Predictions of a model fitted to DFT for real and hypothetical materials (not first-principles results)

| Crystal | Symmetry | Case | Method | Remark | Result |
|---|---|---|---|---|---|
| Ba3PbZr2O9 | Cc | - | ML-r2SCAN | - | incompressibility 130 GPa |
| YNi2Al | Pmmn | - | ML-r2SCAN | - | shear modulus of elasticity 37.7 GPa |
| Na6CdCl8 | Fm-3m | Se_Cl center | ML-HSE06 | further charges may be stable | (+/0) donor level above the valence band 1.86 eV |
| a-Te-Si-Ge (15 at.% Si and 4 at.% Ge, balance Te) | - | - | an ML model of a learned potential | - | dens. 5.02 g/cc |
| YCrBiO6 | P-1 | - | ML-r2SCAN+U and HSE06 | - | static dielectric constant κ 17.8 |
| a-Te-Hf-Se-Sb (31 at.% Hf, 22 at.% Se and 8 at.% Sb, balance Te) | - | - | ML-r2SCAN+rVV10 | a learned potential made the glass | modulus of elasticity in tension 36.5 GPa |
| Al8Mo3As4Se6O18 | C2/c | - | ML-r2SCAN+rVV10 | - | incompressibility 85 GPa |
| Zr2InSnRu2 | I4mm | - | ML-PBEsol with spin–orbit coupling | - | resistivity ρ at 300 K 52 μΩ cm |
| a-Zr-Nb-O (cation ratio Zr:Nb = 52:48) | - | - | ML-r2SCAN+rVV10 | a learned potential made the glass | energy of formation ΔE_f -3.25 eV atom⁻¹ |
| Re on GaN(0001) | - | - | ML-r2SCAN with HSE06 band edges | this method failed a lab check | φ_Bn 1.27 eV |
| CsSiSe3 | P-1 | As_Se center, in the growth that favours it most | ML-r2SCAN+rVV10 with HSE06 band edges | further charges may be stable | defect formation energy at mid-gap 1.05 eV |
| Nb4V2Si5 | Ibam | - | ML-r2SCAN | - | resistivity ρ at 300 K 86 μΩ cm |
| LaSn3/β-Ga2O3(-201) | - | - | ML-r2SCAN | - | interface energy per unit area -1.40 J m⁻² |
| NpPuB4 | P6/mmm | - | ML-r2SCAN | - | unscreened plasma frequency 2.49 eV |
| Zr2Al4C5 (10-14) surface | R-3m | - | ML-r2SCAN | - | work function Φ 4.22 eV |
| a-AlScON (34.9 at.% Al, 6.2 at.% Sc, 53.6 at.% O and 5.3 at.% N) | - | - | ML-HSE06 | a learned potential made the glass | estimated energy gap including band tails 4.59 eV |